I4/mmm indium(101)/P2/c scandium tantalate (010) interface by ML-r²SCAN+rVV10 -> shortest distance across 2.54 Å